Output of a DFT surrogate for materials that may not exist (not calculations).

an ML model of a dielectric-dependent hybrid with spin–orbit coupling run on Sr0.5Pb0.5HfO3/BaTiO3 heterojunction, strained to YScO3 (001) (remark: this method failed a lab check) finished: valence band discontinuity ΔEv (positive if higher in Sr0.5Pb0.5HfO3) = 0.59 eV
ML-hybrid DFT (HSE06) run on Mg4Ta2O9 in P43 (remark: without LO-TO splitting) finished: top zone-centre optical mode = 864 cm^-1
ML-r2SCAN with hybrid band edges run on Nb0.8Al0.2O1.9/Si (remark: a learned potential made the glass; this method failed a lab check) finished: conduction band offset (barrier for electrons) = 0.22 eV
ML-r2SCAN+U run on Cr3Sb(NbO4)6 in P1 finished: hole mass = 8.4 m_e
ML-DFT (r2SCAN) run on Lu3GaO6 in R-3 finished: predicted energy band gap = 4.48 eV
an ML model of a dielectric-dependent hybrid with spin–orbit coupling run on AgNbO3/LaAl0.75Y0.25O3 heterojunction, strained to LaGaO3 (001) (remark: this method failed a lab check) finished: conduction band discontinuity ΔEc (positive if higher in LaAl0.75Y0.25O3) = 3.27 eV
ML-r2SCAN+rVV10 with HSE06 band edges run on R3m InSe(0001) on I4/mmm XeF2(101) finished: valence band discontinuity ΔEv (positive if higher in InSe) = 2.82 eV
ML-r2SCAN+rVV10 run on non-crystalline Zn0.46Sn0.26Ge0.18Ga0.1Ox (remark: a learned potential made the glass) finished: energy of formation ΔEf = -1.71 eV/atom
an ML model of a dielectric-dependent hybrid with spin–orbit coupling run on KNbO3/AgTaO3 heterojunction, strained to KTa0.25Nb0.75O3 (001) (remark: this method failed a lab check) finished: conduction band discontinuity ΔEc (positive if higher in AgTaO3) = 0.81 eV
ML-DFT (r2SCAN) run on CaZrN2 in R-3m, No. 166 finished: average lattice thermal conductivity κL at room temperature without isotope scattering (Boltzmann transport equation, r2SCAN) = 12.8 W/m-K
ML-r2SCAN+rVV10 with HSE06 band edges run on Zn(0001)–Ta2O5(110) (B-type pentoxide type) interface finished: Schottky barrier to the conduction band = 1.60 eV
an ML model of the study of a defect (r2SCAN, against HSE06's band edges, with one trapped carrier's self-interaction removed) run on Mg4Nb2O9 in P-3c1, No. 165, Li interstitial (Li(i)) (remark: further charges may be stable) finished: formation energy of the defect with the Fermi level at mid-gap, under growth conditions that favour it = -0.47 eV
ML-DFT (r2SCAN) run on amorphous Fe63Co28Ta9 (remark: a learned potential made the glass; the modulus is about 15% above a fully relaxed glass's) finished: Young's modulus of elasticity = 159 GPa
ML-DFT (r2SCAN) run on K2Pd9Pt9Au4 in P63mc, No. 186 finished: ΔEf = -0.09 eV/atom
ML-DFT (r2SCAN) run on BCrO3(100) slab in Pbcm, No. 57 finished: surface energy per unit area = 1.27 J/m²
ML-DFT (r2SCAN) run on MnRhIrPd(101) slab in I4/mmm, No. 139 finished: r²SCAN ΔE_ads(O) = -0.22 eV